Estimates from a network trained on simulations for known or invented materials.

Eu7AlSn14Pd16 in C2/m | ML-DFT (r2SCAN) | elastic constant (C13): 71 GPa